Surrogate-model predictions

compound, space group, system, theory, remark, result
bixbyite Y2O3, -, C replacing an Y atom next to a Ca atom occupying an Y site, surrogate HSE06, -, binding energy (positive if they attract) (C_Y(-3) + Ca_Y(-1) → C_Y–Ca_Y(-4)) -0.38 eV
zinc-blende GaAs, -, substitutional Cu on the Ga sublattice paired with substitutional Hf on the Ga sublattice, ML-HSE06, -, binding energy (positive if they attract) (between neutral defects) 1.55 eV
zinc-blende GaSb, -, silicon replacing a gallium atom beside molybdenum on the gallium site, ML-estimated HSE06, shallow levels aren't counted, thermodynamic charge transition level (+1/0) from the valence band 0.42 eV
GaN, -, "Au on interstitial sites, q = -1, wurtzite", ML-predicted HSE06, -, long-range migration barrier 0.74 eV
C, Fd-3m, Cu interstitial in the first coordination shell of the N_C substitutional defect, surrogate HSE06, -, equilibrium binding energy at mid-gap 1.52 eV
rock-salt TaC, -, S substituting Ta and migrating via a Ta vacancy, surrogate r2SCAN, -, rate-limiting migration barrier 5.04 eV
CuAu-type InGaAs2, -, "Ba substituting for Ga paired with Sr at a site normally held by Ga at nearest-neighbour distance, an ordered alloy", ML-estimated HSE06, -, binding energy (positive if they attract) (Fermi level at mid-gap) 0.25 eV
bixbyite Sc2O3, -, 1NN complex of the Cd-on-Sc substitution with the P-on-O substitution, surrogate HSE06, -, stabilization energy of the pair in Cd_Sc(-1) + P_O(-1) → Cd_Sc–P_O(-2) 0.14 eV
monoclinic ZrO2, -, nearest-neighbour configuration of interstitial H and an extra Cl atom between lattice sites, estimated HSE06, shallow levels aren't counted, +3/+2 ionization level above the VBM 0.32 eV
α-Al2O3, R-3c, first-neighbour pair formed by the Hf_Al substitutional defect and Ca on the Al sublattice, ML-HSE06, -, Fermi-level-dependent binding energy at the conduction band's bottom -0.14 eV
cuprite Cu2O, -, In at a site normally held by Cu immediately neighbouring substitutional P on the O site, estimated HSE06, -, binding energy (attraction positive) for In_Cu(+1) + P_O(0) → In_Cu–P_O(+1) 0.56 eV
LiTaO3, R3c, "migration of interstitial As, rhombohedral, charge +3", ML-predicted r2SCAN, -, migration enthalpy 2.15 eV